* LaVO3 in Pnma: ML-r²SCAN+U hole mass (along c) 7.5 m_e
* Mg5Cu6Si in Immm: ML-r2SCAN meta-GGA states at Fermi level with spin-orbit coupling 0.240 per eV per atom
* Zn2O in R-3m: ML-r2SCAN meta-GGA interband ε2 (5 eV) 4.40
* CaRuTeO6 in P-31c: ML-r2SCAN meta-GGA hole mass (in the ab plane) 2.94 m_e
* Sr10Hf4Si3O23 in I4cm: ML-r²SCAN+U and HSE06 refractive index 1.90
* B3 CaSe, Mg at the Ca position: ML-r²SCAN+rVV10 with HSE06 band edges (remark: further charges may be stable) transition level below conduction band (+1/0) 3.61 eV
* BaNiRuO4 in I4mm: ML-r2SCAN meta-GGA spin polarisation at Fermi level -57 %
* Cs3H2Br3 in C2/m: ML-r²SCAN+rVV10 shifted to the HSE06 gap refractive index at long wavelengths 1.62
* FeTeSe4 in C2/m: ML-r²SCAN+rVV10 highest plasma frequency 1.74 eV
* La3Pt2Zn2Mg4 in Immm: ML-r2SCAN meta-GGA estimated band gap with spin-orbit coupling 0.00 eV
* Tc3Hg8MoCl32 in C2/m: ML-r²SCAN+U+rVV10 minimum lattice thermal conductivity 0.329 W/(m K)
* YMnAs2Xe2F19 in P4nc: ML-r²SCAN+rVV10 elastic constant (C12) 17 GPa